Estimated by a model fitted to DFT

We ran ML-predicted r²SCAN+rVV10 on cubic YRh$_2$(100) on tetragonal CoPt(001) and found that its work of separation (WoS) is 4.18 J/m².
When cubic Rh$_2$P(110) on tetragonal Bi$_2$MgO$_6$(110) is calculated with ML-predicted r²SCAN+rVV10 (remark: this method failed a lab check: work of separation), the work of separation (WoS) is 2.92 J/m².
We ran ML-predicted r²SCAN+rVV10 on rhombohedral Bi$_3$Se$_4$(0001) on rhombohedral NaInS$_2$(10$\bar{1}$4) (remark: this method failed a lab check: work of separation) and found that its work of separation (WoS) is 0.29 J/m².
When cubic ErAs(100) on cubic LaSb(100) is calculated with ML-predicted r²SCAN+rVV10, the work of separation (WoS) is 0.88 J/m².
When hexagonal Ru$_7$B$_3$(0001) on trigonal Er$_2$O$_2$Se(0001) is calculated with ML-predicted r²SCAN+rVV10 (remark: this method failed a lab check: work of separation), the work of separation (WoS) is 2.14 J/m².
We ran ML-predicted r²SCAN+rVV10 on Cr(110) on Mo2N(001) (anti-anatase structure) (remark: this method has passed no lab check, and failed one on pairs that react) and found that its interfacial cleavage energy is 3.97 J/m².
When orthorhombic Ni$_2$Si(001) on tetragonal MnPt(110) is calculated with ML-predicted r²SCAN+rVV10, the work of separation (WoS) is 3.75 J/m².
When hexagonal NbSe$_2$(0001) on cubic PtAs$_2$(110) is calculated with ML-predicted r²SCAN+rVV10 (remark: this method failed a lab check: work of separation), the work of separation (WoS) is 0.69 J/m².
When tetragonal CoPt(001) on cubic SrMnO$_3$(111) is calculated with ML-predicted r²SCAN+rVV10 (remark: this method failed a lab check: work of separation), the work of separation (WoS) is 2.62 J/m².
We ran ML-predicted r²SCAN+rVV10 on the NiSi$_2$(110)/AgMg(110) interface (remark: this method has passed no lab check, and failed one on pairs that react) and found that its interfacial cleavage energy is 1.97 J/m².
We ran ML-predicted r²SCAN+rVV10 on cubic NbN(100) on hexagonal Hf(10$\bar{1}$1) and found that its work of separation (WoS) is 3.86 J/m².
We ran ML-predicted r²SCAN+rVV10 on Pnma ZrPtGe(100) on I4/mmm Pt2Si(100) and found that its work of separation (WoS) is 3.86 J/m².
We ran ML-predicted r²SCAN+rVV10 on cubic YSe(100) on cubic BaSnO$_3$(110) (remark: this method failed a lab check: work of separation) and found that its work of separation (WoS) is 2.56 J/m².
When P63/mmc Ru(10-10) on Pnma Ir2Si(100) is calculated with ML-predicted r²SCAN+rVV10, the work of separation (WoS) is 5.08 J/m².
We ran ML-predicted r²SCAN+rVV10 on cubic PtP$_2$(110) on orthorhombic Sb$_2$Se$_3$(100) and found that its work of separation (WoS) is 0.76 J/m².
When cubic TbZn(111) on hexagonal TiB$_2$(10$\bar{1}$2) is calculated with ML-predicted r²SCAN+rVV10, the work of separation (WoS) is 3.47 J/m².
When hexagonal Ti$_2$GaC(10$\bar{1}$0) on rhombohedral CuRhO$_2$(10$\bar{1}$4) is calculated with ML-predicted r²SCAN+rVV10 (remark: this method failed a lab check: work of separation), the work of separation (WoS) is 3.35 J/m².
We ran ML-predicted r²SCAN+rVV10 on P-6m2 TaN(10-10) on P-3m1 CaZn2As2(0001) (remark: this method failed a lab check: work of separation) and found that its work of separation (WoS) is 0.72 J/m².
We ran ML-predicted r²SCAN+rVV10 on cubic Li(100) on orthorhombic Y$_4$C$_5$(100) and found that its work of separation (WoS) is 1.57 J/m².
We ran ML-predicted r²SCAN+rVV10 on cubic ThN(100) on trigonal Co$_2$AlSi$_2$(01$\bar{1}$1) and found that its work of separation (WoS) is 2.3 J/m².
When the ZrSi$_2$(001)/Au(111) interface is calculated with ML-predicted r²SCAN+rVV10 (remark: this method has passed no lab check, and failed one on pairs that react), the interfacial cleavage energy is 2.52 J/m².
When Li(110) on BaF2(111) (fluorite structure) is calculated with ML-predicted r²SCAN+rVV10 (remark: this method failed a lab check: a work of adhesion's change between two substrates), the interfacial cleavage energy is 0.58 J/m².
When P6/mmm AlB2(0001) on I-42d AgInTe2(110) is calculated with ML-predicted r²SCAN+rVV10 (remark: this method failed a lab check: work of separation), the work of separation (WoS) is 0.81 J/m².
We ran ML-predicted r²SCAN+rVV10 on Pm-3m PrB6(111) on Pm-3m FeCo(110) and found that its work of separation (WoS) is 2.99 J/m².